| compound | space group | functional | estimated energy band gap [eV] |
|---|---|---|---|
| V2WO5 | Cc | ML-r²SCAN+U | 0.67 |